These calculated values have been blurred a little, so none is exact

approximate HSE06 gives germanium replacing a gallium atom next to magnesium at a gallium site in β-Ga2O3 a +1/0 level relative to the VBM of 1.35 eV.

approximate HSE06 predicts that a vacancy of Si next to interstitial F in 4H-SiC (remark: v_Si–F_i(+1) can rearrange into a lower defect; v_Si–F_i can rearrange into a lower defect) has a +1/0 level, VBM-referenced of 0.56 eV.

approximate HSE06 gives Ti on Hf's site next to interstitial N in monoclinic HfO2 (remark: Ti_Hf–N_i can rearrange into a lower defect) a transition level for +2/+1 relative to the VBM of 1.67 eV.

approximate HSE06 predicts that the Ga_Si-In_Si pair in silicon has a transition level above valence band (-1/-2) of 0.97 eV.

approximate HSE06 predicts that one F atom in place of a host O atom in the first coordination shell of the Sc-on-Hf substitution in HfZrO4 in Pc (an ordered alloy) has a binding energy of the 0 complex of 0.39 eV.

approximate HSE06 predicts that a scandium atom occupying a zirconium site beside niobium at a zirconium site in monoclinic ZrO2 has an association energy for Nb_Zr(+1) + Sc_Zr(-1) → Nb_Zr–Sc_Zr(0) of 0.28 eV.

approximate HSE06 predicts that N on O's site next to Si on Sc's site in bixbyite Sc2O3 has a neutral binding energy of 4.17 eV.

approximate HSE06 gives C substituting for N next to Zn on the Al sublattice in wurtzite AlN (remark: C_N–Zn_Al(+4) can rearrange into a lower defect; C_N–Zn_Al(+4) may not be converged; C_N–Zn_Al(+3) has rearranged away from the named sites) a transition level above valence band (+4/+3) of 0.46 eV.